Estimates from a network trained on simulations for materials that may not exist.

ML-r2SCAN run on orthorhombic SrAlO(BO3) (space group Pnma) finished: high-frequency dielectric constant = 2.71
ML-r2SCAN+U and HSE06 run on SrVO(PO4) (space group Ama2) finished: high-frequency dielectric constant = 3.39
ML-r2SCAN and r2SCAN+rVV10 run on Ag3VSeS3 (space group R3m) finished: high-frequency dielectric constant = 5.61
ML-r2SCAN run on tetragonal PbZnO2 (space group I-42d) finished: high-frequency dielectric constant = 5.29
ML-HSE06 run on monoclinic LiVOsSi (space group P21) finished: high-frequency dielectric constant = 23.5
ML-r2SCANh run on sillenite-type Bi12TiO20 finished: high-frequency dielectric constant = 5.43
ML-HSE06 run on orthorhombic Na5PS4Cl2 (space group Amm2) finished: high-frequency dielectric constant = 3.09
ML-r2SCAN+U+rVV10 and HSE06 run on rhombohedral strontium bromide (space group R-3m) finished: high-frequency dielectric constant = 2.93
ML-r2SCAN run on rhombohedral Ca3YScO6 (space group R-3c) finished: high-frequency dielectric constant = 3.84
ML-HSE06 run on rhombohedral MgRh2S4 (space group R-3m) finished: high-frequency dielectric constant = 9.5
ML-r2SCAN run on trigonal LaAlV2O8 (space group P31m) finished: high-frequency dielectric constant = 3.88
ML-r2SCAN run on Ca3HgSe2O9 (space group P2) finished: high-frequency dielectric constant = 3.25
ML-r2SCAN+U and HSE06 run on Cr3Ti4(PO4)6 (space group P-1) finished: high-frequency dielectric constant = 3.26
ML-HSE06 run on Nd(OH)2F (space group P21/m) finished: high-frequency dielectric constant = 2.85
ML-r2SCAN run on monoclinic Li3Ba2PN4 (space group C2/c) finished: high-frequency dielectric constant = 5.26
ML-HSE06 run on tetragonal Al2SeO6 (space group P42/mnm) finished: high-frequency dielectric constant = 3.62
ML-r2SCAN run on trigonal Li2CaSe2 (space group P-3m1) finished: r2SCAN-calculated ε_inf = 4.49
ML-r2SCAN and r2SCAN+rVV10 run on cubic PdGe4O4 (space group F-43m) finished: high-frequency dielectric constant = 5.47
ML-r2SCAN and r2SCAN+rVV10 run on trigonal LiScSeS (space group P3m1) finished: high-frequency dielectric constant = 5.88
ML-r2SCAN and HSE06 run on monoclinic Zn2SnF8 (space group C2/m) finished: high-frequency dielectric constant = 2.25
ML-r2SCAN run on monoclinic Sc6Si10O29 (space group C2) finished: r2SCAN-calculated ε_inf = 3.11
ML-r2SCAN run on triclinic C26H26O2N10S14 (space group P-1) finished: r2SCAN-calculated ε_inf = 3.85
ML-HSE06 run on orthorhombic La3VS6 (space group Cmc21) finished: high-frequency dielectric constant = 5.81
ML-HSE06 run on orthorhombic La4Mo3O12 (space group Pna21) finished: high-frequency dielectric constant = 5.40